formula & space group & case & functional & E$_{vac}$ − E$_{VBM}$ [eV] \\
\hline
NaSi2N3 & P31 & (10-10) surface & ML-r²SCAN & 4.39 \\
YZr2VO8 & I-42m & (102) surface & ML-r²SCAN & 7.06 \\